These calculated values have been blurred a little, so none is exact.

Note on substitutional P on the Si site complexed with a vacant Si site in zircon (ZrSiO4) (remark: P_Si–v_Si can rearrange into a lower defect): metastable (-/2-) CTL below the CBM with approximate HSE06 is about 3.90 eV.
This section concerns substitutional F on the O site complexed with substitutional Y on the Sn site in α-SnO (P4/nmm) (remark: F_O–Y_Sn(0) has rearranged away from the named sites), whose metastable (+/0) CTL below the CBM in approximate HSE06 is 0.4 eV.
Based on approximate HSE06, the metastable (2-/3-) CTL below the CBM for Ba on Hf's site next to interstitial Cu in monoclinic HfO2 (P21/c) is estimated at about 0.78 eV.
The approximate HSE06 data give the metastable (0/-) CTL below the CBM for substitutional As on the Si site complexed with substitutional N on the O site in low quartz (SiO2) as about 1.55 eV.
For F on O's site next to N on O's site in rutile SnO2 (P42/mnm) (remark: F_O–N_O(+5) may not be converged; the host may rearrange around F_O–N_O(+5)), the metastable (5+/4+) CTL below the CBM at the approximate HSE06 level of theory is about 2.16 eV.
Approximate HSE06 predicts the metastable (4-/5-) CTL below the CBM for substitutional Al on the Y site complexed with substitutional Ge on the Y site in C-type Y2O3 (remark: some electrons of Al_Y–Ge_Y(-5) may be the host's own; Al_Y–Ge_Y(-5) may not be converged) to be 0.38 eV.
The approximate HSE06 data give the metastable (-/2-) CTL below the CBM for C on Si's site next to Ge on Si's site in alpha-quartz SiO2 (P3221) (remark: the host may rearrange around C_Si–Ge_Si(-2)) as about 1.13 eV.
Within approximate HSE06, the metastable (2+/+) CTL below the CBM for substitutional N on the O site in cubic Sc2O3 (Ia-3) comes to 4.01 eV.
We consider substitutional N on the O site complexed with a vacant O site in bixbyite In2O3 (remark: the host may rearrange around N_O–v_O(+6); N_O–v_O(+6) may not be converged), for which the approximate HSE06 metastable (6+/5+) CTL below the CBM is about 1.9 eV.
According to approximate HSE06, the metastable (-/2-) CTL below the CBM for Al on Zr's site next to Mg on Hf's site in HfZrO4 (Pc, an ordered alloy) (remark: the host may rearrange around Al_Zr–Mg_Hf(-1); Al_Zr–Mg_Hf can rearrange into a lower defect) equals 4.4 eV.
At the approximate HSE06 level, the metastable (0/-) CTL below the CBM for Sn on In's site next to interstitial O in InGaZnO4 (P2/m, an ordered alloy) (remark: Sn_In–O_i(-1) is lower with its parts further apart) is 0.52 eV.
Estimated metastable (2+/+) CTL below the CBM for substitutional N on the O site complexed with substitutional Si on the Al site in rhombohedral LaAlO3 (R-3c) (approximate HSE06): 4.07 eV.
Note on the O self-interstitial complexed with the O self-interstitial in sapphire (Al2O3) (remark: O_i–O_i(-4) may not be converged): metastable (3-/4-) CTL below the CBM with approximate HSE06 is 3.56 eV.
The approximate HSE06 result for the metastable (0/-) CTL below the CBM of Zr on Y's site next to a vacancy of Y in cubic Y2O3 (Ia-3) is 4.63 eV.
As for interstitial H in β-Si3N4, the metastable (+/0) CTL below the CBM with approximate HSE06 comes out at about 1.90 eV.
